| formula | symmetry | theory | ΔEf [eV per atom] |
|---|---|---|---|
| Bi₇Nb₇La₁₈O₄₈ | P4mm | ML-r2SCAN meta-GGA | -3.05 |